The following values are all machine-learning estimates of the named functional's results, rather than calculations or measurements. Some random noise has been added.

When a defect pair of the platinum interstitial and silicon-site cobalt in zinc-blende Si$_{0.5}$Ge$_{0.5}$ (ordered alloy structure) is treated with ML-estimated HSE, the binding energy E$_b$ (neutral pair from neutral constituents, positive = bound) is about 1.4 eV.
The predicted E_b (positive means attraction) for neutral pair from neutral constituents for the Mn–Cl complex (Mn(Si)–Clᵢ) in diamond cubic Si (Fd3̄m), using ML-estimated HSE, is 0.4 eV.
ML-estimated HSE predicts the pair binding energy for neutral defects (positive means attraction) for a complex of C at a substitutional site and Cd at a substitutional site (C(Si)–Cd(Si)) in elemental silicon-I to be 0.9 eV.
In the case of substitutional Se on the Ge site paired with substitutional Hf on the Ge site (Se_Ge–Hf_Ge) in zincblende SiGe (#216, ordered arrangement of the alloy atoms), the binding energy (positive if they attract) (between neutral defects) from ML-estimated HSE is 0.43 eV.
As for a Sb–Li defect pair (Sb_Ge–Liᵢ) in diamond-cubic Ge (No. 227), the association energy (neutral pair from neutral constituents, positive = bound) with ML-estimated HSE comes out at about -0.02 eV.
If you need the binding energy (neutral pair from neutral constituents, isolated defects minus complex) for a Niᵢ-Li_Ge pair in zinc blende Si₀.₅Ge₀.₅ (chemically ordered alloy), ML-estimated HSE gives about 3.4 eV.
With ML-estimated HSE, the Eb for neutral pair from neutral constituents (> 0 is attractive) for the Nb–O complex (Nb_Ge–O_i) in zinc-blende Si0.5Ge0.5 (F-43m, ordered mixed crystal) is 1.9 eV.
Next is one Zn atom in an interstitial position trapped by a vacant site bordered by three S in substitutional positions in Si (silicon) (remark: all defects neutral), where ML-estimated HSE puts the interstitial-to-cluster binding energy at 2.4 eV.
In the case of the Ta interstitial attached to a monovacancy with two As substituted in its first shell in diamond cubic Si (Fd-3m) (remark: all defects neutral), the incremental interstitial binding energy from ML-estimated HSE is 2.45 eV.
The short answer is that the ML-estimated HSE incremental interstitial binding energy for an interstitial W atom attached to a single Se2V defect in diamond cubic elemental silicon (Fd-3m, #227) (remark: all defects neutral) is 2.12 eV.
Checked the ML-estimated HSE E_bind for neutral defects (positive = bound) for a nearest-neighbor Ag_{Si}–Sc_{i} pair in diamond cubic elemental silicon (No. 227) and got 2.16 eV.
With the ML-estimated HSE functional, the E_bind (neutral defects, positive = bound) for the manganese–zinc complex (MnSi–ZnGe) in zinc-blende SiGe (ordered arrangement of the alloy atoms) works out to 0.7 eV.
With exchange and correlation described by ML-estimated HSE, the capture energy (drop in energy on adding one neutral interstitial to the neutral cluster) for the N interstitial trapped by the Sn3V cluster in Si is 2.80 eV.
ML-estimated HSE binding energy (positive if they attract) (between neutral defects) for a Nb interstitial defect complexed with Bi substituting for Ge in zincblende SiGe (an ordered alloy): about 0.17 eV.
